# Estimates from a network trained on simulations for possibly hypothetical materials (not simulated directly)

ML-r2SCAN gives NaTbV2CdO8 (space group Amm2, No. 38) (remark: without LO-TO splitting) a top optical phonon of 940 cm-1. ML-r2SCAN gives Ca3AgAl3Ge2 (space group P-62m, No. 189) a bulk modulus of 64 GPa. ML-r2SCAN gives a-HfO2 covered by largely disordered Rh3Y, interfacial oxygen 2 nm⁻² (remark: a learned potential made the glass; this method failed a lab check) an effective work function of 4.32 eV. ML-r2SCAN gives a stack with a mixed oxide of gadolinium (75%) and molybdenum (25%) between amorphous SiO2 and amorphous HfO2 (remark: a learned potential made the glass; this method failed a lab check; the HfO2 is largely crystalline) a threshold shift of -0.335 V.